Estimates from a network trained on simulations.

ML-r2SCAN+rVV10 and r2SCAN predicts that Cs2Sr7Al2Se10 in Fdd2 has a largest clamped film e31f of 0.19 C/m².
ML-r²SCAN gives Er3CuGeS7 in P63 a largest clamped film e31f of 1.7 C/m².
ML-r²SCAN gives Ca2ZrSnO6 in R3 a largest clamped film e31f of 1.0 C/m².
ML-r2SCAN+rVV10 and r2SCAN predicts that ordered Mg0.25Hg0.75Te in P-43m has a largest clamped film e31f of 0.13 C/m².
ML-r²SCAN gives MgAlSiH in P3m1 a largest clamped film e31f of 0.7 C/m².
ML-r²SCAN predicts that Li4AlIn3Si4 in F-43m has a largest clamped film e31f of 0.08 C/m².
ML-r²SCAN gives BeGa2As2O7 in R32 a largest clamped film e31f of 0.17 C/m².
ML-r²SCAN gives Ca4LaO(InO3)3 in Cm a largest clamped film e31f of 0.8 C/m².
ML-r2SCAN+U and HSE06 predicts that La6Ce2TlCuO15 in C2 has a largest clamped film e31f of 0.6 C/m².
ML-r²SCAN predicts that Na3AsSe4 in Pmn21 has a largest clamped film e31f of 0.5 C/m².
ML-r²SCAN predicts that BaSr6Be8Al6Ge2O28 in Pmn21 has a largest clamped film e31f of 0.36 C/m².
ML-r2SCAN+U and HSE06 gives Ir2O2F3 in Cc a largest clamped film e31f of 0.6 C/m².
ML-r²SCAN predicts that SrAg2SnSe2S2 in C2 has a largest clamped film e31f of 0.5 C/m².
ML-r²SCAN gives Lu2CuBTe4Se in Cc a largest clamped film e31f of 0.31 C/m².
ML-r2SCAN+rVV10 and r2SCAN gives MgSn3Se4 in Pm a largest clamped film e31f of 0.6 C/m².
ML-r2SCAN+U and HSE06 gives In2Mn2O7 in P1 a largest clamped film e31f of 0.9 C/m².
ML-r2SCAN+U and HSE06 predicts that Ti3Cr7Ga8Mo7O50 in P21 has a largest clamped film e31f of 0.33 C/m².
ML-r2SCAN+rVV10 and r2SCAN gives WZr3Se8 in P1 a largest clamped film e31f of 0.19 C/m².
ML-r²SCAN predicts that La4Cd2Sn3O14 in P4122 has a largest clamped film e31f of 0.07 C/m².
ML-r2SCAN+rVV10 and PBEsol+U predicts that CuHgAlTe3 in Cm has a largest clamped film e31f of 0.14 C/m².
ML-r²SCAN gives HfRhSb in F-43m a largest clamped film e31f of 0.25 C/m².
ML-r²SCAN predicts that MgZnSiO4 in P4122 has a largest clamped film e31f of 0.027 C/m².
ML-r2SCAN+rVV10 and r2SCAN predicts that Sr4SnTe5 in I4 has a largest clamped film e31f of 0.19 C/m².
ML-r²SCAN predicts that ScSi2P3 in P-6m2 has a largest clamped film e31f of 0.17 C/m².